# Neural-network predictions for real and hypothetical materials (not first-principles results)

[ML-r²SCAN+rVV10] Ge23Sb17Te60 glass (remark: a learned potential made the glass): density = 5.7 g/cm³
[ML-DD-RSH-CAM with spin-orbit coupling] CaAl4Te7 (space group I4/m): estimated band gap = 2.7 eV
[ML-r²SCAN+rVV10] Na4Ag2VAsGa8 (space group P-1), (001) surface: surface energy = 0.6 J/m2
[ML-DFT (r2SCAN)] CaCoSi2 (space group R3m), (02-21) surface: surface energy = 1.2 J/m2
[ML-DFT (r2SCAN)] Ca8MgAu2 (space group P4bm): plasma frequency = 2.9 eV
[ML-DD-RSH-CAM] KMgF3 (space group Pm-3m), Li on Mg's site (remark: further charges may be stable): transition level above valence band (0/-1) = 3.7 eV
[ML-DD-RSH-CAM] VB4 (space group Pnma): estimated band gap = 0.3 eV
[ML-DFT (r2SCAN)] YNb2Ru2 (space group I4/mmm): plasma frequency = 3.8 eV
[ML-r²SCAN+rVV10] film of Re(0001) on ZrN(001) (rock salt type) (remark: this method failed a lab check): work of separation = 3.2 J/m²
[an ML model of the study of adsorption in HSE06+D4 (starting from r²SCAN's structures)] C6H12O4·H2O (space group C2), (100) surface: adsorption energy of H by HSE06+D4 = 1.0 eV
[ML-r²SCAN and r²SCAN+rVV10] BaIn2Se2S2 (space group Cccm): electronic permittivity = 5.3
[an ML model of a learned potential] 45.8Al2O3·47.3SiO2·6.9Sc2O3 glass: density = 2.7 g/cm³
[ML-r²SCAN+rVV10 with HSE06 band edges] P4/nmm BiOI(001) on I4/mmm K2HgO2(001): valence offset (film less substrate) = -1.9 eV
[ML-DFT (r2SCAN)] CuGa2VN4 (space group Pc), (010) surface, from the bulk band edges: ionization potential = 4.8 eV
[ML-hybrid DFT (HSE06)] BaAg2S2 (space group P-3m1), Fe incorporated on the Ag sublattice (remark: further charges may be stable): transition level above valence band (+1/0) = 1.5 eV
[ML-DFT (r2SCAN)] Pt3Mo electrode on Al2O3 (remark: a learned potential made the glass; this method failed a lab check): effective work function = 5.0 eV
[ML-r²SCAN+rVV10] PdZrF8 (space group P2_1): estimated band gap = 1.5 eV
[ML-r²SCAN+rVV10] amorphous B70Ti30 oxide (remark: a learned potential made the glass): density = 2.5 g/cm³
[ML-DD-r²SCANH with spin-orbit coupling] Sr5Ca15Te12Se4O4 (space group Pm): estimated band gap = 3.0 eV
[ML-r²SCAN+rVV10] Li2MgAl4Te8 (space group C2): estimated band gap = 2.4 eV
[ML-r²SCAN+rVV10] Sb2AsTe (space group P-3m1): plasma frequency = 2.1 eV
[ML-r²SCAN+rVV10 with HSE06 band edges] ZnTe (space group P63mc), Ag on Zn's site, in the growth that favours it most (remark: further charges may be stable): formation energy with Fermi level in mid gap = -0.2 eV
[ML-r²SCAN+rVV10 with HSE06 band edges] tin diselenide (SnSe2) (space group P-3m1), H interstitial, Δμ at the growth limit of lowest defect ΔH_f (remark: further charges may be stable): formation energy with Fermi level in mid gap = 0.8 eV
[ML-DFT (r2SCAN)] Ba2WO5 (space group P4mm): static dielectric constant = 16